Surrogate-model predictions for known or invented materials (not simulated directly).

At the ML-r2SCAN meta-GGA level, Si₃Ag₆Sn₄WSe₁₆ [C2/m] shows a hole effective mass of 1.2 m_0.
According to ML-r2SCAN meta-GGA, LiAg₂SbS₄ [I-42m] has a hole effective mass of 1.0 m_0.
According to ML-r2SCAN+rVV10, C₁₀H₁₆Br₂N₂O₂Se [P-1] has a hole effective mass of 7 m_0.
According to ML-r2SCAN+rVV10, ReH₂₄C₁₆N₄Cl₆ [P2₁/c] has a hole effective mass of 19 m_0.